Surrogate-model predictions

{"formula": "rutile germanium(IV) oxide", "sg": "P4₂/mnm, No. 136", "case": "diffusion of interstitial Be, doubly positive", "xc": "estimated r²SCAN", "migration barrier [eV]": 0.74}
{"formula": "β-gallium sesquioxide", "sg": "C2/m, No. 12", "case": "V_Ga-mediated Ni_Ga diffusion, doubly negative", "xc": "ML-estimated r²SCAN", "migration barrier [eV]": 2.35}
{"formula": "SiC", "sg": "P63mc", "case": "Na migration by the vacancy mechanism, 4H, on C's site, paired with a vacancy of C, charge +1", "xc": "ML-estimated r²SCAN", "migration barrier [eV]": 4.82}
{"formula": "rhombohedral lanthanum aluminium oxide", "sg": "R3̄c, No. 167", "case": "diffusion of interstitial In, triply positive", "xc": "surrogate r²SCAN", "migration barrier [eV]": 1.29}
{"formula": "wurtzite beryllium monoxide", "sg": "P6₃mc, No. 186", "case": "diffusion of interstitial S, net charge 0", "xc": "ML-r²SCAN", "migration barrier [eV]": 1.51}
{"formula": "AlAs", "sg": "F-43m", "case": "Mo migration by the interstitial mechanism, zinc-blende, charge +2", "xc": "ML-HSE", "migration barrier [eV]": 1.43}
{"formula": "cadmium(II) telluride (CdTe)", "case": "V_Te-mediated F_Te diffusion, singly negative", "xc": "ML-predicted r²SCAN", "migration barrier [eV]": 1.73}
{"formula": "In2O3", "sg": "Ia-3", "case": "H migration by the interstitial mechanism, bixbyite, charge +1", "xc": "ML-estimated r²SCAN", "migration barrier [eV]": 0.87}
{"formula": "Sc2O3", "sg": "Ia-3", "case": "W migration by the interstitial mechanism, bixbyite, charge +2", "xc": "ML-estimated r²SCAN", "migration barrier [eV]": 2.41}
{"formula": "bixbyite yttrium sesquioxide", "sg": "Ia3̄, No. 206", "case": "V_Y-mediated Sr_Y diffusion, net charge -4", "xc": "ML-predicted r²SCAN", "migration barrier [eV]": 2.67}
{"formula": "hexagonal lanthanum sesquioxide", "sg": "P3̄m1, No. 164", "case": "diffusion of interstitial Te, net charge +6", "xc": "ML-estimated r²SCAN", "migration barrier [eV]": 2.25}
{"formula": "bulk 2H-tungsten(IV) selenide", "sg": "P6₃/mmc, No. 194", "case": "diffusion of interstitial Ge, doubly positive", "xc": "surrogate r²SCAN", "migration barrier [eV]": 1.43}
{"formula": "TiC", "sg": "Fm-3m", "case": "Re migration by the vacancy mechanism, rock-salt, on Ti's site, paired with a vacancy of Ti", "xc": "surrogate r²SCAN", "migration barrier [eV]": 5.08}
{"formula": "θ-aluminum(III) oxide", "sg": "C2/m, No. 12", "case": "diffusion of interstitial Re, singly positive", "xc": "ML-r²SCAN", "migration barrier [eV]": 0.85}
{"formula": "fluorite-type calcium difluoride", "sg": "Fm3̄m, No. 225", "case": "diffusion of interstitial Au, triply positive", "xc": "ML-estimated r²SCAN", "migration barrier [eV]": 2.23}
{"formula": "zinc-blende ZnS", "sg": "F4̄3m, No. 216", "case": "V_Zn-mediated La_Zn diffusion, singly negative", "xc": "ML-predicted r²SCAN", "migration barrier [eV]": 1.82}